Surrogate-model predictions

Compound, Functional, Remark, Result
tetragonal Ta2Ni(101)/hexagonal Hf5Al3N(10-11) interface, estimated r²SCAN+rVV10, -, work of separation (WoS) 4.6 J/m²
Pd(001) on NiSi2(110) (fluorite structure), estimated r²SCAN+rVV10, "this method has passed no lab check, and failed one on pairs that react", interfacial cleavage energy 4.1 J/m²
cubic Co2MnSn(100)/cubic CoSi(110) interface, estimated r²SCAN+rVV10, -, work of separation (WoS) 4.2 J/m²
hexagonal TlInS2(0001)/rhombohedral MgAl2Se4(0001) interface, estimated r²SCAN+rVV10, -, work of separation (WoS) 0.2 J/m²
cubic CdSe(100)/rhombohedral CuGaO2(01-12) interface, estimated r²SCAN+rVV10, -, work of separation (WoS) 0.6 J/m²
In(101)/BaO-terminated BaTiO3(001) interface, estimated r²SCAN+rVV10, this method failed a lab check: a work of adhesion's change between two substrates, interfacial cleavage energy 0.5 J/m²
hexagonal Ru(10-11)/cubic SrPd2(111) interface, estimated r²SCAN+rVV10, -, work of separation (WoS) 2.9 J/m²
cubic Pb(110)/tetragonal Zr9S2(101) interface, estimated r²SCAN+rVV10, -, work of separation (WoS) 2.4 J/m²
cubic TmAu(111)/hexagonal AuSn(10-10) interface, estimated r²SCAN+rVV10, -, work of separation (WoS) 2.3 J/m²
C2/c Pd5B2(100) on Pnna BiNbO4(010), estimated r²SCAN+rVV10, this method failed a lab check: work of separation, work of separation (WoS) 1.4 J/m²
tetragonal CuGaS2(110)/orthorhombic Y3TaO7(100) interface, estimated r²SCAN+rVV10, -, work of separation (WoS) 1 J/m²
orthorhombic Ba2ZnBi2(110)/hexagonal CaIn2P2(0001) interface, estimated r²SCAN+rVV10, -, work of separation (WoS) 1 J/m²
tetragonal TiAl(001)/tetragonal Cr5B3(112) interface, estimated r²SCAN+rVV10, -, work of separation (WoS) 5.4 J/m²
Pm-3m FeNi3(110) on P3221 SiO2(10-11), estimated r²SCAN+rVV10, this method failed a lab check: work of separation, work of separation (WoS) 2.3 J/m²
cubic Co2FeSi(111)/cubic TmTl(111) interface, estimated r²SCAN+rVV10, -, work of separation (WoS) 3.2 J/m²
hexagonal TaGe2(0001)/trigonal GeO2(10-11) interface, estimated r²SCAN+rVV10, this method failed a lab check: work of separation, work of separation (WoS) 2.1 J/m²
orthorhombic ZrGe(001)/trigonal La2O2S(0001) interface, estimated r²SCAN+rVV10, this method failed a lab check: work of separation, work of separation (WoS) 1.6 J/m²
Im-3m Mo(110) on I4/mcm Hf2Si(101), estimated r²SCAN+rVV10, -, work of separation (WoS) 4.1 J/m²
cubic TiTc(110)/cubic YPtSb(110) interface, estimated r²SCAN+rVV10, this method failed a lab check: work of separation, work of separation (WoS) 2.8 J/m²
cubic LaRu2(100)/tetragonal ZnGa2S4(100) interface, estimated r²SCAN+rVV10, this method failed a lab check: work of separation, work of separation (WoS) 2.3 J/m²
hexagonal Os(10-10)/hexagonal Dy(10-11) interface, estimated r²SCAN+rVV10, -, work of separation (WoS) 4.3 J/m²
Al(001)/BaSO4(100) interface, estimated r²SCAN+rVV10, this method failed a lab check: a work of adhesion's change between two substrates, interfacial cleavage energy 0.5 J/m²
cubic HfIr3(100)/tetragonal TeO2(100) interface, estimated r²SCAN+rVV10, this method failed a lab check: work of separation, work of separation (WoS) 3.1 J/m²
cubic Cs2GeF6(110)/tetragonal InGaSb2(100) [zincblende (110)] interface, estimated r²SCAN+rVV10, -, work of separation (WoS) 0.3 J/m²
hexagonal SrAg5(0001)/cubic Au(100) interface, estimated r²SCAN+rVV10, -, work of separation (WoS) 2.6 J/m²
hexagonal Ti2InN(0001)/tetragonal Hf2Ge(112) interface, estimated r²SCAN+rVV10, -, work of separation (WoS) 4.1 J/m²
hexagonal ThIr5(0001)/rhombohedral In6WO12(0001) interface, estimated r²SCAN+rVV10, this method failed a lab check: work of separation, work of separation (WoS) 2.2 J/m²
hexagonal Lu(10-10)/cubic AgCl(100) interface, estimated r²SCAN+rVV10, this method failed a lab check: work of separation, work of separation (WoS) 2.6 J/m²
cubic MgSe(100)/cubic Si(100) interface, estimated r²SCAN+rVV10, -, work of separation (WoS) 0.8 J/m²
cubic NdSe(100)/cubic RbF(100) interface, estimated r²SCAN+rVV10, this method failed a lab check: work of separation, work of separation (WoS) 0.4 J/m²
tetragonal Pa(110)/tetragonal Pr2O2Te(103) interface, estimated r²SCAN+rVV10, this method failed a lab check: work of separation, work of separation (WoS) 2.2 J/m²
orthorhombic FeAl6(111)/orthorhombic Ag2BaSnS4(001) interface, estimated r²SCAN+rVV10, this method failed a lab check: work of separation, work of separation (WoS) 1.1 J/m²